Estimated by a model fitted to DFT

ML-r²SCAN+rVV10 run on Fm-3m Pd(111) on Immm CsS(010) (remark: this method failed a lab check: work of separation) finished: work of separation W_sep = 1.33 J m-2
ML-r²SCAN+rVV10 run on BaPd(010)/ZnSnSb2(110) (remark: this method failed a lab check: work of separation) finished: work of separation W_sep = 1.13 J m-2
ML-r²SCAN+rVV10 run on IrGe(001)/MgMoN2(10-10) (remark: this method failed a lab check: work of separation) finished: work of separation W_sep = 1.98 J m-2
ML-r²SCAN+rVV10 run on Na(111)/GaAs(110) (remark: this method failed a lab check: work of separation) finished: work of separation W_sep = 0.98 J m-2
ML-r²SCAN+rVV10 run on Pm-3n V3Si(100) on Pm-3m ThTe(110) finished: work of separation W_sep = 2.41 J m-2
ML-r²SCAN+rVV10 run on R-3m Ti5Al2C3(0001) on Fd-3m YPt2(110) finished: work of separation W_sep = 4.26 J m-2
ML-r²SCAN+rVV10 run on HfB2(0001)/Ta5B6(010) finished: work of separation W_sep = 6.25 J m-2
ML-r²SCAN+rVV10 run on Ti3Al(20-21)/Cu2GeTe3(010) finished: work of separation W_sep = 2.28 J m-2
ML-r²SCAN+rVV10 run on AlP(111)A/Ga2Te5(100) finished: work of separation W_sep = 0.87 J m-2
ML-r²SCAN+rVV10 run on ScAl3(100)/HgI2(001) (remark: this method failed a lab check: work of separation) finished: work of separation W_sep = 0.87 J m-2
ML-r²SCAN+rVV10 run on TbMg(100)/TaNi3(001) finished: work of separation W_sep = 3.48 J m-2
ML-r²SCAN+rVV10 run on F-43m CdS(110) on P-3m1 CaCd2Sb2(0001) finished: work of separation W_sep = 0.64 J m-2
ML-r²SCAN+rVV10 run on Pa(110)/CoSi2(111) finished: work of separation W_sep = 3.89 J m-2
ML-r²SCAN+rVV10 run on Tl(0001) on WO2(111) (tugarinovite structure) (remark: this method has passed no lab check, and failed one on pairs that react) finished: work of separation W_sep = 0.75 J m-2
ML-r²SCAN+rVV10 run on TaB(111) covered by Nb(110) (remark: this method has passed no lab check, and failed one on pairs that react) finished: work of separation W_sep = 4.76 J m-2
ML-r²SCAN+rVV10 run on V(100)/PbTe(100) (remark: this method failed a lab check: work of separation) finished: work of separation W_sep = 2.02 J m-2